Machine-learning estimates, not calculations

When a Ti2O3(01-12)/ZrB12(110) stack is calculated with surrogate r2SCAN+rVV10, the work of separation is 2.98 J m-2.
We ran surrogate r2SCAN+rVV10 on Pm-3m ScF3(110) on P42/mnm RuIn3(101) and found that its work of separation is 0.46 J m-2.
When a PdTe2(0001)/Re(10-10) stack is calculated with surrogate r2SCAN+rVV10, the work of separation is 2.45 J m-2.
When a PtGe(101)/Ni(100) stack is calculated with surrogate r2SCAN+rVV10, the work of separation is 3.51 J m-2.
We ran surrogate r2SCAN+rVV10 on P42/ncm AuBr(001) on I4/mmm Ca4Sb2O(001) and found that its work of separation is 0.32 J m-2.
We ran surrogate r2SCAN+rVV10 on a VTc(110)/AlTaO4(001) stack (remark: this method failed a lab check: work of separation) and found that its work of separation is 1.82 J m-2.
We ran surrogate r2SCAN+rVV10 on a SrHg(110)/Li(110) stack and found that its work of separation is 1.03 J m-2.
When Pm-3m BaSnO3(100) on Fm-3m RbCl(100) is calculated with surrogate r2SCAN+rVV10, the work of separation is 0.44 J m-2.
When a ZrS3(001)/ZnSnF6(01-12) stack is calculated with surrogate r2SCAN+rVV10, the work of separation is 0.18 J m-2.
We ran surrogate r2SCAN+rVV10 on a ZnSe(110)/Ge2ON2(100) stack and found that its work of separation is 1.74 J m-2.
When a BiOF(001)/CaCN2(01-12) stack is calculated with surrogate r2SCAN+rVV10, the work of separation is 0.74 J m-2.
We ran surrogate r2SCAN+rVV10 on a Ti3SiC2(0001)/Zr2Ni(110) stack and found that its work of separation is 4.64 J m-2.
When a NbP(001)/V3Ge(111) stack is calculated with surrogate r2SCAN+rVV10, the work of separation is 4.81 J m-2.
When Ca(001) on CaZrO3(001) (orthorhombic perovskite structure) is calculated with surrogate r2SCAN+rVV10 (remark: this method failed a lab check: a work of adhesion's change between two substrates), the work of separation is 1.06 J m-2.
When a TiW(110) [bcc (110)]/AlNbO4(001) stack is calculated with surrogate r2SCAN+rVV10 (remark: this method failed a lab check: work of separation), the work of separation is 1.68 J m-2.
We ran surrogate r2SCAN+rVV10 on a PaAs2(001)/HgF2(111) stack (remark: this method failed a lab check: work of separation) and found that its work of separation is 2.61 J m-2.
We ran surrogate r2SCAN+rVV10 on a Cu2O(110)/CdSnP2(101) stack and found that its work of separation is 1.2 J m-2.
We ran surrogate r2SCAN+rVV10 on a LuPd(110)/CaF2(110) stack (remark: this method failed a lab check: work of separation) and found that its work of separation is 1.07 J m-2.
We ran surrogate r2SCAN+rVV10 on a Sr(001)/ThO2(110) (fluorite structure) stack (remark: this method failed a lab check: a work of adhesion's change between two substrates) and found that its work of separation is 0.92 J m-2.
We ran surrogate r2SCAN+rVV10 on a hexagonal YSi2(11-20)/Ti3B4(001) stack and found that its work of separation is 2.54 J m-2.
When a HgCdTe2(100) [zincblende (110)]/MgWO4(010) stack is calculated with surrogate r2SCAN+rVV10, the work of separation is 0.25 J m-2.
When P63/mcm Hf5Al3N(10-10) on P4mm PbTiO3(210) is calculated with surrogate r2SCAN+rVV10 (remark: this method failed a lab check: work of separation), the work of separation is 2.27 J m-2.
When a Mn5Ge3(10-10)/CsAu(110) stack is calculated with surrogate r2SCAN+rVV10 (remark: this method failed a lab check: work of separation), the work of separation is 0.92 J m-2.
When a Pd13Te3(111)/ZrB12(111) stack is calculated with surrogate r2SCAN+rVV10, the work of separation is 3.53 J m-2.